Surrogate-model predictions

ML-estimated HSE06 run on 4H-SiC, interstitial Be next to interstitial F finished: binding energy (positive if they attract) (Be_i(0) + F_i(-1) → Be_i–F_i(-1)) = 0.61 eV
ML-predicted HSE06 run on β-Ga2O3, Zn on Ga's site next to interstitial Co finished: neutral binding energy = 3.89 eV
estimated r2SCAN run on bixbyite Y2O3, Te on the O site paired with a O vacancy [0] finished: activation energy for migration = 3.13 eV
ML-HSE06 run on diamond cubic Si (Fd-3m), nearest-neighbor pair of zinc substituting for silicon and a Ca_Si substitution finished: complex binding energy, Ca_Si(+1) + Zn_Si(0) → Ca_Si–Zn_Si(+1) = 2.01 eV
estimated HSE06 run on alpha-Al2O3 (R-3c), nearest-neighbor pair of Sr substituting for Al and F at an O site finished: neutral binding energy = 8.01 eV
ML-predicted HSE06 run on bulk 2H-MoS2, Re on Mo's site next to interstitial Cu (remark: shallow levels aren't counted) finished: transition level above valence band (+1/0) = 0.81 eV
ML-HSE06 run on c-BN, nearest-neighbor pair of a V_B vacancy and a Nb atom occupying a B site (remark: shallow levels aren't counted) finished: thermodynamic 0/-1 level above the valence band = 2.82 eV
ML-predicted HSE06 run on wurtzite GaN, yttrium at a gallium site paired with interstitial manganese (remark: shallow levels aren't counted) finished: ε(+3/+2) referenced to the valence band edge = 0.62 eV
ML-estimated HSE06 run on rutile SnO2, Mg on Sn's site next to interstitial Li (remark: shallow levels aren't counted) finished: (0/-1) level measured from the valence band maximum = 0.74 eV
surrogate HSE06 run on zinc-blende AlAs (F-43m), complex of the Ag-on-Al substitution and a single Fe atom replacing Al at nearest-neighbour separation finished: binding energy with the Fermi level at the valence band's top = 0.21 eV
ML-HSE06 run on monoclinic HfO2 (P21/c), interstitial H next to interstitial vanadium (V, which isn't a vacancy) finished: pair binding energy (Fermi energy at the conduction band edge, positive if bound) = 0.06 eV
ML-estimated HSE06 run on wurtzite BeO (P63mc), one La atom in place of a host Be atom with Zr at a site normally held by Be as its nearest neighbour (remark: shallow levels aren't counted) finished: +2/+1 level relative to the VBM = 5.5 eV
ML-estimated HSE06 run on hafnon, HfSiO4, yttrium atom occupying a hafnium site paired with an extra, interstitial iron atom finished: binding energy (positive if they attract) (Y_Hf(-1) + Fe_i(-2) → Y_Hf–Fe_i(-3)) = -0.55 eV
ML-r2SCAN run on rock-salt TiC, Ti-site K with an adjacent Ti vacancy finished: diffusion barrier = 4.76 eV
estimated HSE06 run on Y3Al5O12, As_O–V_O complex in charge state -1, garnet finished: hopping barrier for long-range diffusion = 3.82 eV
estimated HSE06 run on wurtzite AlN, nearest-neighbour pair of the Fe interstitial and Ti at a site normally held by Al finished: binding energy (positive if they attract) (Ti_Al(+1) + Fe_i(+1) → Ti_Al–Fe_i(+2)) = -0.45 eV